PtSn in contact with ZnS(001) / ML-r2SCAN / interface energy E_int 1.2 J/m2
BaTe2O7 (P212121), (103) surface / ML-r2SCAN / surface energy 0.8 J/m2
glassy Sb-S-Ga-Si (37 at.% S, 14 at.% Ga and 6 at.% Si, balance Sb) / ML-r2SCAN+rVV10 (remark: a learned potential made the glass) / elastic modulus 32 GPa
Cr2AlB2 (Cmmm, No. 65) / ML-r2SCAN / rigidity modulus 190 GPa
PbTiO3/Y0.5La0.5ScO3 heterojunction grown on LaSc0.25In0.75O3(001) / an ML model of a dielectric-dependent hybrid with spin–orbit coupling (remark: this method failed a lab check) / band offset VBM(PbTiO3) − VBM(La0.5Y0.5ScO3) 1.0 eV
glassy ITZO (Sn:In:Zn = 80:16:4) / ML-r2SCAN+rVV10 (remark: a learned potential made the glass) / elastic modulus 125 GPa
(110) BiTi2O4 surface (C2/c, No. 15) / ML-r2SCAN+rVV10 / work function 3.8 eV
rock salt-type KBr(001)/CoAl(110) interface / ML-r2SCAN+rVV10 with HSE06 band edges / φBn 2.6 eV
(13-1) PrLa11Al12N24 surface (Pm, No. 6) / ML-r2SCAN / surface energy 1.4 J/m2
ThAlZn3PN6 (P21212, No. 18) / ML-r2SCAN+rVV10 / electron effective mass m* 0.6 m_0
Ta2B(211) on V3B2(110), coincidence cell 4 / ML-r2SCAN+rVV10 (remark: this method failed a lab check) / work of separation 5.9 J/m2
CeOsSb (F-43m, No. 216) / ML-r2SCAN+rVV10 / hole eff. mass 1.4 m_0
RhGe on ZnSe(001) / ML-r2SCAN / interface energy E_int 1.3 J/m2
BaCdGe4O10 (P-1, No. 2) / ML-r2SCAN (remark: without LO-TO splitting) / highest Γ-point phonon frequency 879 1/cm
CuAl2-type Ta2Si(101)/CuPd(110) interface / ML-r2SCAN+rVV10 (remark: this method failed a lab check) / work of separation 4.2 J/m2
TmCo8Ge4N2 (Amm2) / ML-r2SCAN, quasi-harmonic to first order / r2SCAN-calculated average linear thermal expansivity at T = 300 K 11 ppm/K
SrBi2Sb4O10 (P1, No. 1) / ML-HSE06 / predicted energy band gap 3.1 eV
KCaF3 (Pm-3m), (210) surface, from the bulk band edges / ML-HSE06 / VBM depth below vacuum 8.2 eV
(001) Cs2Rb4O surface (I4/mmm, No. 139) / ML-r2SCAN / surface energy 0.0 J/m2
FeGaAl2O6 (C2/c, No. 15) / ML-r2SCAN / static dielectric constant κ 12
La0.7Ga0.3O1.5/SiGe stack / ML-r2SCAN with hybrid band edges (remark: a learned potential made the glass; this method failed a lab check) / band offset CBM(La0.7Ga0.3O1.5) − CBM(SiGe) 2.0 eV
ThPI (R-3m, No. 166) / ML-DD-r2SCANH with spin-orbit coupling / predicted energy band gap 1.9 eV
Ba3HfGaNi5 (Fm-3m, No. 225) / ML-r2SCAN+rVV10 / rigidity modulus 18 GPa
Fm-3m KF(100) on Im-3m W(110), fit 3 / ML-r2SCAN+rVV10 (remark: this method failed a lab check) / work of separation 0.6 J/m2